# Neural-network predictions (not first-principles results)

ML-r²SCAN run on Dy₂InOsRu in P4/mbm finished: Poisson's ratio (μ) = 0.33
ML-r²SCAN run on Al₅PdY₃ in P-62m finished: Poisson's ratio (μ) = 0.21
ML-r²SCAN run on AsCa₅Rh₂ in I4/mcm finished: Poisson's ratio (μ) = 0.28
ML-r²SCAN run on Cu2NiAl in Pmmn finished: Poisson's ratio (μ) = 0.34
ML-r²SCAN run on CaGeIn₂Si in P3m1 finished: Poisson's ratio (μ) = 0.25
ML-r²SCAN run on La₄SbSe₂Si in P2/m finished: Poisson's ratio (μ) = 0.26
ML-r²SCAN run on AlCr₄IrS₈ in F-43m finished: Poisson's ratio (μ) = 0.30
ML-r²SCAN run on LaMg2Sn2 in I4/mmm finished: Poisson's ratio (μ) = 0.32
ML-r²SCAN run on AgO₃Y in R-3 finished: Poisson's ratio (μ) = 0.36
ML-r2SCAN+rVV10 run on Se₆Ti₂V in C2/m finished: Poisson's ratio (μ) = 0.28
ML-r²SCAN run on AuGa₁₁Pt₂₂Sr in Pm finished: Poisson's ratio (μ) = 0.37
ML-r²SCAN run on AgCuIrPt in R3m finished: Poisson's ratio (μ) = 0.34
ML-r²SCAN run on CoTa₃Zn in Pm finished: Poisson's ratio (μ) = 0.32
ML-r²SCAN run on AlLa₅Zn₄ in P4/mmm finished: Poisson's ratio (μ) = 0.27
ML-r²SCAN run on Zr6BN4 in P3 finished: Poisson's ratio (μ) = 0.24
ML-r²SCAN run on AlSiTi in Cmcm finished: Poisson's ratio (μ) = 0.21
ML-r²SCAN run on V2NiPt5 in P4/mmm finished: Poisson's ratio (μ) = 0.29
ML-r²SCAN run on Y2RhAg3 in Pmm2 finished: Poisson's ratio (μ) = 0.39
ML-r2SCAN+rVV10 run on C₁₁H₁₄Ag₂Cl₃NO₂ in P-1 finished: Poisson's ratio (μ) = 0.35
ML-r²SCAN run on Cr₆Ge₆Ho in Amm2 finished: Poisson's ratio (μ) = 0.14
ML-r²SCAN run on Rh2AlCrO8 in Cmmm finished: Poisson's ratio (μ) = 0.30
ML-r²SCAN run on sodalite-type Mg₄N₁₂P₆S finished: Poisson's ratio (μ) = 0.28
ML-r²SCAN run on CaGa₂Rh in Cmcm finished: Poisson's ratio (μ) = 0.32
ML-r²SCAN run on Cr2Pt8P in P4/mmm finished: Poisson's ratio (μ) = 0.34
ML-r2SCAN+rVV10 run on Au₂S₅Te₂ in Ima2 finished: Poisson's ratio (μ) = 0.34
ML-r²SCAN run on IrRh₃Sc₄ in Imm2 finished: Poisson's ratio (μ) = 0.32
ML-r2SCAN+rVV10 run on Y5Nb2Te2 in Cmcm finished: Poisson's ratio (μ) = 0.29
ML-r²SCAN run on CaY2Cu2AgPd3 in Amm2 finished: Poisson's ratio (μ) = 0.35
ML-r²SCAN run on MoNiP₄Sn₂ in P6₃/mmc finished: Poisson's ratio (μ) = 0.25
ML-r2SCAN+rVV10 run on Ba4Ca4Sb4OF2 in P63/mmc finished: Poisson's ratio (μ) = 0.23
ML-r²SCAN run on PtCu4Pd4 in I4/mmm finished: Poisson's ratio (μ) = 0.36
ML-r²SCAN run on CaRuSi₂ in P2₁/m finished: Poisson's ratio (μ) = 0.28